Rough figures, taken from calculations and perturbed at random

{"formula": "wurtzite GaN", "sg": "P63mc", "case": "In on Ga's site next to Sn on Ga's site", "xc": "approximate HSE06", "fixed-charge binding energy for In_Ga(0) + Sn_Ga(+1) → In_Ga–Sn_Ga(+1) [eV]": -0.15}
{"formula": "monoclinic ZrO2", "case": "Cl_O substitutional defect next to the Sr-on-Zr substitution", "xc": "approximate HSE06", "remark": "Cl_O–Sr_Zr(+1) has rearranged away from the named sites; the host may rearrange around Cl_O–Sr_Zr(+1); the host may rearrange around Sr_Zr(0)", "complex binding energy for total charge +1 [eV]": 0.68}
{"formula": "silicon", "case": "S_Si substitution next to an extra, interstitial Ni atom", "xc": "approximate HSE06", "binding energy (positive if they attract) (between neutral defects) [eV]": 0.91}
{"formula": "ZnSe", "sg": "F-43m", "case": "In_Zn bound to a nearest-neighbour Zn vacancy with charge -1, zinc-blende", "xc": "approximate HSE06", "rate-limiting migration barrier (in all three dimensions) [eV]": 0.76}
{"formula": "α-Al2O3", "sg": "R-3c", "case": "C in place of one O atom paired with Cl in place of one O atom", "xc": "approximate HSE06", "remark": "C_O–Cl_O(+4) may not be converged; the host may rearrange around C_O–Cl_O(+3); the host may rearrange around C_O–Cl_O(+4)", "thermodynamic charge transition level (+4/+3) from the valence band [eV]": 2.32}
{"formula": "monoclinic HfO2", "case": "O vacancy", "xc": "approximate HSE06", "E_C − ε(0/-1) [eV]": 0.37}
{"formula": "β-Si3N4", "case": "Al_Si-O_i pair", "xc": "approximate HSE06", "transition level below conduction band (0/-1) [eV]": 5.12}
{"formula": "ZrN", "case": "interstitial B atom, rock-salt", "xc": "approximate r2SCAN", "diffusion barrier (in all three dimensions) [eV]": 2.42}
{"formula": "cubic Sc2O3", "sg": "Ia-3", "case": "N on O's site next to Si on Sc's site", "xc": "approximate HSE06", "charge-conserving binding energy for N_O(+2) + Si_Sc(+1) → N_O–Si_Sc(+3) [eV]": 0.97}
{"formula": "wurtzite AlN", "case": "complex of Hf on the Al sublattice and a single Mg atom replacing Al at nearest-neighbour separation", "xc": "approximate HSE06", "ε(0/-1) measured down from the conduction band edge [eV]": 0.18}
{"formula": "ZnTe", "sg": "F-43m", "case": "complex of a tellurium vacancy and a hydrogen atom at an interstitial site", "xc": "approximate HSE06", "remark": "the host may rearrange around v_Te–H_i(-1); v_Te–H_i can rearrange into a lower defect", "energy of the +1/-1 transition above the valence band top [eV]": 1.15}
{"formula": "Au", "sg": "Fm-3m", "case": "interstitial B atom, fcc", "xc": "approximate r2SCAN", "migration barrier (in all three dimensions) [eV]": 0.93}
{"formula": "4H-SiC", "sg": "P63mc", "case": "vacancy of Si next to interstitial O", "xc": "approximate HSE06", "remark": "v_Si–O_i can rearrange into a lower defect; v_Si can rearrange into a lower defect", "complex binding energy, v_Si(-1) + O_i(0) → v_Si–O_i(-1) [eV]": 2.6}
{"formula": "InGaZnO4", "sg": "P2/m", "case": "Sn substituting for In paired with the V_O defect at nearest-neighbour distance, an ordered alloy", "xc": "approximate HSE06", "binding energy when E_F lies at the valence band's top [eV]": -1.01}
{"formula": "Ru", "sg": "P63/mmc", "case": "Pd_Ru with a neighbouring V_Ru, hcp", "xc": "approximate r2SCAN", "migration barrier (in all three dimensions) [eV]": 2.72}
{"formula": "2H-WSe2", "sg": "P63/mmc", "case": "Mo_W-V_W pair", "xc": "approximate HSE06", "binding energy of the complex formed via Mo_W(0) + v_W(0) → Mo_W–v_W(0) [eV]": 0.26}
{"formula": "HfZrO4", "sg": "Pc", "case": "nearest-neighbor pair of N substituting for O and C in place of one O atom, an ordered alloy", "xc": "approximate HSE06", "remark": "a level of C_O–N_O may be missing", "(0/-1) level measured from the valence band maximum [eV]": 3.08}
{"formula": "h-BN", "sg": "P63/mmc", "case": "O on N's site next to Si on B's site", "xc": "approximate HSE06", "fixed-charge binding energy (q = +2) [eV]": -0.4}
{"formula": "AlAs", "sg": "F-43m", "case": "Ru migration by the interstitial mechanism, zinc-blende, charge +2", "xc": "approximate HSE06", "remark": "At the highest saddle the closed shell isn't the lowest electronic state; If the spin changes on the way, to 2 unpaired electrons, the barrier in r2SCAN in the smaller cell could be as low as 2.23 eV; If the spin changes on the way, to 4 unpaired electrons, the barrier in r2SCAN could be as low as 2.14 eV; If the spin changes on the way, to 4 unpaired electrons, the barrier in HSE06 could be as low as 2.14 eV", "migration energy (in all three dimensions) [eV]": 2.61}
{"formula": "bixbyite In2O3", "sg": "Ia-3", "case": "substitutional Al on the In sublattice paired with a Ge atom occupying an In site", "xc": "approximate HSE06", "binding energy for E_F pinned at mid-gap [eV]": -0.34}
{"formula": "cubic Y2O3", "sg": "Ia-3", "case": "Si on the Y sublattice with the O monovacancy as its nearest neighbour", "xc": "approximate HSE06", "transition level above valence band (+2/+1) [eV]": 4.71}
{"formula": "Ga2O3", "sg": "C2/m", "case": "migration of interstitial Mn, β-phase, charge +2, unpaired electrons: 5", "xc": "approximate r2SCAN", "diffusion barrier (along [0 1 0]) [eV]": 0.24}
{"formula": "W", "case": "W-site Re with an adjacent W vacancy, bcc", "xc": "approximate r2SCAN", "remark": "The final single points moved r2SCAN's barrier by +0.27 eV, so it depends on the k-points, or on which electronic state a run finds", "rate-limiting migration barrier (in all three dimensions) [eV]": 2.45}
{"formula": "hafnon, HfSiO4", "case": "Hf vacancy adjacent to Si at a site normally held by Hf", "xc": "approximate HSE06", "remark": "the host may rearrange around Si_Hf–v_Hf(+2); the host may rearrange around Si_Hf–v_Hf(+1)", "ε(+2/+1) − E_V [eV]": 0.84}
{"formula": "diamond", "case": "nearest-neighbour pair of a single P atom replacing C and one C atom in an interstitial position", "xc": "approximate HSE06", "fixed-charge binding energy for P_C(+1) + C_i(+1) → P_C–C_i(+2) [eV]": -0.46}
{"formula": "germanium", "case": "P occupying one Ge site as a nearest neighbour of As substituting for Ge", "xc": "approximate HSE06", "binding energy of the +2 complex [eV]": -0.5}
{"formula": "zircon-type ZrSiO4", "case": "fluorine atom occupying an oxygen site next to the silicon vacancy", "xc": "approximate HSE06", "remark": "F_O–v_Si can rearrange into a lower defect", "transition level below conduction band (0/-3) [eV]": 2.9}
{"formula": "wurtzite ZnO", "sg": "P63mc", "case": "Si on Zn's site next to a vacancy of Zn", "xc": "approximate HSE06", "binding energy with the Fermi level at the valence band's top [eV]": 0.41}
{"formula": "zinc-blende GaSb", "case": "Zn on Ga's site next to Zn on Ga's site", "xc": "approximate HSE06", "pair binding energy (Zn_Ga(-1) + Zn_Ga(-1) → Zn_Ga–Zn_Ga(-2)) [eV]": 0.21}
{"formula": "zinc-blende CdTe", "sg": "F-43m", "case": "Cl-on-Te substitution adjacent to the Te monovacancy", "xc": "approximate HSE06", "remark": "the host may rearrange around Cl_Te–v_Te(-1)", "Fermi-level-dependent binding energy at the conduction band's bottom [eV]": 0.56}